# ML estimates for possibly hypothetical materials (not calculations)

We ran ML-r²SCAN+rVV10 on melt-quenched amorphous Al0.34Si0.25Sc0.22Hf0.19O1.72 (remark: a learned potential made the glass) and found that its modulus of elasticity in tension is 119 GPa. When Si0.71875Ge0.28125/GaAs0.5625P0.4375 on Ge0.9Sn0.1(110) is calculated with ML-HSE06+SOC (remark: this method failed a lab check), the VBM of Si0.71875Ge0.28125 relative to GaAs0.5625P0.4375 is 0.23 eV. When hexagonal ReTi3Hf2(20-21) (P6_3/mmc) is calculated with ML-r²SCAN, the specific surface energy is 2.15 J m⁻². We ran ML-r²SCAN+rVV10 on tetragonal ZnSrSbF (P4/nmm) and found that its mean κ_lat at 300 K with no phonon–isotope scattering (r2SCAN phonon BTE) is 2.62 W/(m·K). When monolayer TiS3 on graphite is calculated with ML-r²SCAN+rVV10 with HSE06 band edges (remark: this method failed a lab check), the electron injection barrier is 0.30 eV. We ran ML-r²SCAN on Ac2Nb3O8S2 (Pnnm) and found that its me* is 3.1 m0. We ran ML-r²SCAN on NaRu6Si4 (P-6m2) and found that its ΔEf is -0.38 eV per atom. When a cubic SrS(100)/tetragonal CaO2(001) stack is calculated with ML-r²SCAN+rVV10 (remark: this method failed a lab check), the interfacial work of separation is 0.48 J m⁻². We ran ML-r²SCAN on crystalline Os3IrN4 on amorphous ZrO2 (remark: a learned potential made the glass) and found that its work of separation W_sep without relaxation is 1.90 J m⁻². When orthorhombic TiCa3O5 (Pnma) is calculated with ML-HSE06, the optical dielectric constant is 3.36. When melt-quenched amorphous Si0.75Ca0.13Ti0.12O1.87 is calculated with ML-r²SCAN+rVV10 (remark: a learned potential made the glass), the formation energy per atom is -3.06 eV per atom. We ran ML-r²SCANh on Y3ScCdO8 (C222) (remark: without LO-TO splitting) and found that its maximum zone-center phonon frequency (no LO-TO splitting) is 719 cm^-1. When a Ge vacancy (VGe) in rhombohedral Ge8Te7O (R3m) is calculated with ML-r²SCAN+rVV10 with HSE06 band edges (remark: further charges may be stable), the (0/−) charge transition level above the VBM is 0.00 eV. We ran ML-r²SCAN with HSE06 band edges on O-site F (FO) in rhombohedral lithium tantalate (R3c) (in the growth regime where the defect forms most readily) (remark: further charges may be stable) and found that its defect formation energy at mid-gap is -1.13 eV. We ran ML-r²SCAN+rVV10 on cubic ordered MgTe0.75S0.25 (P-43m) (temperature: 300) and found that its mean κ_lat at 300 K with no phonon–isotope scattering (r2SCAN phonon BTE) is 9.4 W/(m·K). We ran ML-HSE06 on amorphous As38Ge9Se39Te14 (remark: a learned potential made the glass) and found that its predicted energy gap excluding band tails is 1.91 eV.